Surrogate-model predictions

Compound	Functional	Remark	Work of separation [J/m²]
K2PtS2(001) (Immm)/CaS(100) (Fm-3m) interface	estimated r2SCAN+rVV10	-	0.27
ScAlO3(110) (Pnma)/AlN(10-10) (P6_3mc) interface	estimated r2SCAN+rVV10	-	2.5
VRh3(111) (Pm-3m)/Pt(111) (Fm-3m) interface	estimated r2SCAN+rVV10	-	5.16
Lu(10-11) (P6_3/mmc)/RbCaF3(110) (Pm-3m) interface	estimated r2SCAN+rVV10	this method failed a lab check: work of separation	1.28
Sr(111) on MoSi2(101)	estimated r2SCAN+rVV10	this method has passed no lab check, and failed one on pairs that react	2.12
Co3O4(111) (Fd-3m)/MoS2(0001) (P6_3/mmc) interface	estimated r2SCAN+rVV10	-	0.95
Ba2SnO4(001) (I4/mmm)/Ba3V2O8(0001) (R-3m) interface	estimated r2SCAN+rVV10	-	0.53
Pt3Sn(111) on Sr-terminated SrSnO3(010)	estimated r2SCAN+rVV10	this method failed a lab check: a work of adhesion's change between two substrates	1.23
TaSi2(10-10) (P6_422)/ZnF2(110) (P4_2/mnm) interface	estimated r2SCAN+rVV10	this method failed a lab check: work of separation	1.56
ZrTe3(001) (P2_1/m)/Cd(0001) (P6_3/mmc) interface	estimated r2SCAN+rVV10	-	0.58
Pt2Si(100) (I4/mmm)/Ti2AlN(0001) (P6_3/mmc) interface	estimated r2SCAN+rVV10	-	4.82
Bi4Se3(0001) (R-3m)/ZrGe2(021) (Cmcm) interface	estimated r2SCAN+rVV10	-	0.67
TaSi2(0001) (P6_422)/NaCl(100) (Fm-3m) interface	estimated r2SCAN+rVV10	this method failed a lab check: work of separation	0.68
Pt(100) (Fm-3m)/Rh2P(100) (Fm-3m) interface	estimated r2SCAN+rVV10	-	5
MgAg(100) (Pm-3m)/YSb(100) (Fm-3m) interface	estimated r2SCAN+rVV10	-	1.22
Al(110) (Fm-3m)/CaMoO4(101) (I4_1/a) interface	estimated r2SCAN+rVV10	this method failed a lab check: work of separation	0.92
Rh(100) (Fm-3m)/FeB(110) (Pnma) interface	estimated r2SCAN+rVV10	-	4.5
TaN(10-11) (P-6m2)/AuSn(10-10) (P6_3/mmc) interface	estimated r2SCAN+rVV10	-	2.87
Nb2O5(100) (C2/c)/CaMgC2O6(10-11) (R-3) interface	estimated r2SCAN+rVV10	-	0.89
SrAg5(0001) (P6/mmm)/DyH2(111) (Fm-3m) interface	estimated r2SCAN+rVV10	-	1.55
C2/m Sc2Si2O7(110) on I41/amd HfSiO4(101)	estimated r2SCAN+rVV10	-	1.22
Ru(10-11) (P6_3/mmc)/CrB4(001) (Pnnm) interface	estimated r2SCAN+rVV10	-	5.25
Sr2Nb2O7(010) (Cmc2_1)/BP(110) (F-43m) interface	estimated r2SCAN+rVV10	-	0.4
Sb(0001) on B-ended ReB2(0001) (rhenium diboride structure)	estimated r2SCAN+rVV10	this method has passed no lab check, and failed one on pairs that react	0.47
R-3m Ti5Al2C3(0001) on Cmcm TlI(010)	estimated r2SCAN+rVV10	this method failed a lab check: work of separation	1.34
Ce(001) on MoB2(01−12) (rhombohedral MoB2 structure)	estimated r2SCAN+rVV10	this method has passed no lab check, and failed one on pairs that react	3.51
P4/mmm CuAu(001) on Pnna BiNbO4(010)	estimated r2SCAN+rVV10	this method failed a lab check: work of separation	1.23
HfRu(111) (Pm-3m)/BaO2(001) (I4/mmm) interface	estimated r2SCAN+rVV10	this method failed a lab check: work of separation	3.99
LiTl(111) (Pm-3m)/TbZn(100) (Pm-3m) interface	estimated r2SCAN+rVV10	-	2.23
I4/mmm Ba2SnO4(001) on I4/mmm Ba2ZrO4(001)	estimated r2SCAN+rVV10	-	1.48
CuAu3(110) (Pm-3m)/NbIr3(100) (Pm-3m) interface	estimated r2SCAN+rVV10	-	4.26
PrCd(110) (Pm-3m)/TiSi(001) (Pnma) interface	estimated r2SCAN+rVV10	-	2.18